Neural-network predictions for materials that may not exist (not simulated directly).

We ran ML-r2SCAN meta-GGA on GaFe2Co2Ge [P3m1, trigonal] and found that its bulk modulus is 168 GPa. When C10H16O [P2_1, monoclinic] is calculated with ML-HSE06 hybrid DFT, the predicted band gap is 5.57 eV. We ran ML-r2SCAN meta-GGA on Al2HfLaCaLiO8 [P-1, triclinic] and found that its electronic permittivity by r2SCAN is 3.73. We ran ML-r²SCANh on In8PdTa6MoO32 [P1] and found that its formation energy is -2.33 eV per atom. When AlIr4Sc2Ge3 [P-4m2, tetragonal] is calculated with ML-r2SCAN meta-GGA, the plasma frequency is 3.78 eV. We ran ML-r2SCAN meta-GGA on Ni2Zr13 [P-1, triclinic] and found that its predicted band gap is 0.00 eV. When amorphous Mg36Si34Sc30 oxide is calculated with ML-HSE06 hybrid DFT (remark: a learned potential made the glass), the predicted gap with tail states is 5.45 eV. We ran an ML model of a dielectric-dependent hybrid + spin-orbit coupling on the PbTiO3/BiAlxGa1−xO3 (x = 0.75) interface (substrate: PbTiO3(001)) (remark: this method failed a lab check) and found that its electron barrier from the first layer into the second is 0.12 eV. We ran ML-r2SCAN meta-GGA on CdAu5Sr [I-4m2, tetragonal] and found that its plasma frequency is 4.78 eV. We ran ML-HSE06 hybrid DFT on the SnAg2Cs2S4(001) surface [Fddd, orthorhombic] (from the bulk band edges) and found that its ionization potential is 4.72 eV. We ran ML-r²SCAN+rVV10 with HSE06 band edges on the zircon-type ZrSiO4(100)/B1 CdO(100) heterojunction and found that its valence offset (film less substrate) is -1.27 eV. When Fe12In3Al24RbGe3 [R-3m, rhombohedral] is calculated with ML-r2SCAN meta-GGA (remark: without LO-TO splitting), the highest zone-center phonon frequency is 432 cm⁻¹. We ran ML-r2SCAN meta-GGA on a LaTa gate electrode on a-HfO2 (remark: a learned potential made the glass; this method failed a lab check) and found that its effective work function is 3.30 eV. We ran ML-r2SCAN meta-GGA on amorphous Al0.65Si0.23La0.12O1.615 (remark: a learned potential made the glass) and found that its formation energy is -3.17 eV/atom. We ran ML-r²SCAN+rVV10 on the AgYS2(0001) surface [R-3m, rhombohedral] (from the bulk band edges) and found that its ionization potential is 4.95 eV. When Sc3InN [Pm-3m] is calculated with ML-r2SCAN meta-GGA, the mean linear thermal expansion at 300 K is 8.7 ppm/K.